{"compound": "K1 Li1 Mg3 P4 Zn2", "space_group": "P-3m1", "method": "ML-DFT (r2SCAN)", "electron effective mass m* [m0]": 0.39}
{"compound": "N1 O1 Sc1 Zn1", "space_group": "Pca21", "system": "temperature: 300", "method": "ML-DFT (r2SCAN)", "average LTC at 300 K excluding isotope scattering, from r2SCAN Boltzmann transport calculations [W/m-K]": 14.8}